| crystal | method | valence offset (film less substrate) [eV] |
|---|---|---|
| ZnSnP2(100)/cubic GeTe(100) heterojunction | ML-r2SCAN+rVV10 with HSE06 band edges | -0.9 |
| SiS2(010)/LiF(100) heterojunction | ML-r2SCAN+rVV10 with HSE06 band edges | 2.6 |